Rough figures, taken from calculations and perturbed at random

We ran approximate HSE on interstitial antimony diffusion in monoclinic ZrO2 (charge state -1) and found that its migration barrier (within the (1 0 0) plane) is 1.76 eV.
We ran approximate HSE on a vacancy of O next to a vacancy of O in rutile GeO2 (P42/mnm) and found that its transition level above valence band (+1/0) is 3.13 eV.
We ran approximate HSE on the tin-iron pair (Sn_Ga–Fe_Ga) in wurtzite GaN and found that its binding energy (positive if they attract) (between neutral defects) is 1.15 eV.
When C on O's site next to Ti on Hf's site in HfO2 (Pca21) is calculated with approximate HSE, the binding energy (positive if they attract) (C_O(-2) + Ti_Hf(-1) → C_O–Ti_Hf(-3)) is -0.11 eV.
When P on Si's site next to interstitial O in beta-Si3N4 (P63/m) is calculated with approximate HSE, the binding energy (positive if they attract) (P_Si(+1) + O_i(0) → P_Si–O_i(+1)) is -0.3 eV.
When interstitial zirconium diffusion in diamond-cubic Ge (charge state +2, unpaired electrons: 2) is calculated with approximate r²SCAN, the migration barrier (in all three dimensions) is 1.33 eV.
We ran approximate HSE on the zinc-lanthanum pair (Zn_Al–La_Al) in alpha-Al2O3 (R-3c, no. 167) and found that its transition level below conduction band (0/-1) is 6.01 eV.
We ran approximate HSE on Al on La's site next to N on O's site in hexagonal La2O3 (P-3m1) (remark: Al_La–N_O(+5) may not be converged; the host may rearrange around N_O(+5); N_O(+5) may not be converged) and found that its binding energy (positive if they attract) (Al_La(0) + N_O(+5) → Al_La–N_O(+5)) is 2.28 eV.
When interstitial antimony diffusion in rutile SnO2 (charge state +5) is calculated with approximate r²SCAN (remark: In r2SCAN a form with the displaced host atom further from the guest, or the host further rearranged, lies up to 0.4 eV below the lowest compact form), the migration barrier (along [0 0 1]) is 1.69 eV.
When the vacancy-yttrium pair (V_O–Y_Zr) in O4 Si1 Zr1 (I4_1/amd, no. 141) is calculated with approximate HSE, the binding energy (positive if they attract) (between neutral defects) is 3.63 eV.
We ran approximate HSE on the oxygen-aluminum pair (O_C–Al_Si) in 3C-SiC (F-43m, no. 216) (remark: Al_Si(0) may not be converged) and found that its binding energy (positive if they attract) (between neutral defects) is 3.17 eV.
When the hydrogen-antimony pair (H_i–Sb_Si) in diamond cubic Si is calculated with approximate HSE, the binding energy (positive if they attract) (Sb_Si(+1) + H_i(-1) → Sb_Si–H_i(0)) is 1.23 eV.
We ran approximate HSE on the zirconium-silicon pair (Zr_Sc–Si_Sc) in cubic Sc2O3 and found that its transition level above valence band (+2/+1) is 4.81 eV.
We ran approximate HSE on the carbon-boron pair (C_i–B_C) in cubic diamond (C) and found that its binding energy (positive if they attract) (B_C(-1) + C_i(+1) → B_C–C_i(0)) is 1.34 eV.
We ran approximate HSE on the nitrogen-calcium pair (N_O–Ca_Y) in C-type Y2O3 and found that its binding energy (positive if they attract) (Ca_Y(-1) + N_O(+2) → Ca_Y–N_O(+1)) is 0.8 eV.
When Al on Ga's site next to N on O's site in InGaZnO4 (P2/m) (an ordered alloy) is calculated with approximate HSE, the transition level above valence band (0/-1) is 2.18 eV.
When interstitial chromium diffusion in zinc-blende ZnS (charge state +1, unpaired electrons: 5) is calculated with approximate r²SCAN, the migration barrier (in all three dimensions) is 0.09 eV.
When an oxygen divacancy (V_O–V_O) in hafnon (HfSiO4) is calculated with approximate HSE, the binding energy (positive if they attract) (v_O(-2) + v_O(-1) → v_O–v_O(-3)) is 0.55 eV.
When the magnesium-boron pair (Mg_B–B_N) in hexagonal BN is calculated with approximate HSE, the binding energy (positive if they attract) (between neutral defects) is 3.47 eV.
When Cu migration by the interstitial mechanism in GaAs (F-43m) (zinc-blende, charge +1) is calculated with approximate r²SCAN, the migration barrier (in all three dimensions) is 0.28 eV.
When the beryllium-beryllium pair (Be_Al–Be_Al) in zinc-blende AlAs (F-43m, no. 216) is calculated with approximate HSE, the binding energy (positive if they attract) (Be_Al(-1) + Be_Al(-1) + h⁺ → Be_Al–Be_Al(-1)) is 0.03 eV.
When the sulfur-lithium pair (S_N–Li_Al) in wurtzite AlN is calculated with approximate HSE, the binding energy (positive if they attract) (between neutral defects) is 5.06 eV.
When interstitial beryllium diffusion in zinc-blende BAs (charge state +2) is calculated with approximate r²SCAN, the migration barrier (in all three dimensions) is 1.28 eV.
We ran approximate HSE on the vacancy-scandium pair (V_Sr–Sc_Ti) in tetragonal SrTiO3 (I4/mcm, no. 140) (remark: sensitive to the host's soft mode; the perfect host can distort, which the reference lacks) and found that its binding energy (positive if they attract) (Fermi level at the conduction band's bottom) is -0.07 eV.
We ran approximate HSE on the carbon-carbon pair (C_O–C_O) in β-Ga2O3 (C2/m, no. 12) and found that its transition level above valence band (-1/-2) is 3.36 eV.
We ran approximate r²SCAN on diffusion of indium-site scandium via indium vacancies in zinc-blende InP (charge state -3) and found that its migration barrier (in all three dimensions) is 1.8 eV.
We ran approximate HSE on Si on Al's site next to a vacancy of Al in rhombohedral LaAlO3 (R-3c) (remark: the host may rearrange around Si_Al–v_Al(+2); the host may rearrange around Si_Al–v_Al(+1)) and found that its transition level above valence band (+2/+1) is 0.97 eV.
When the vacancy-lanthanum pair (V_F–La_Ca) in alpha-CaF2 is calculated with approximate HSE, the binding energy (positive if they attract) (between neutral defects) is 0.57 eV.